Machine-learning estimates for real and hypothetical materials

ML-r2SCAN meta-GGA run on TlGaO₂ (space group Fd-3m) finished: electronic dielectric constant = 5.0
ML-r2SCAN+rVV10 run on Cs₃KTaS₄ (space group Ima2) finished: E_f = -1.4 eV/atom
ML-r2SCAN meta-GGA run on LaMnGe3 (space group P63/mmc), Mn and Ge on each other's sites, charge: 0 finished: antisite pair formation energy (nearby sites) = 1.8 eV
ML-r2SCAN+rVV10 run on K₂HgGeS₄ (space group I-4) finished: mh = 1.3 m_0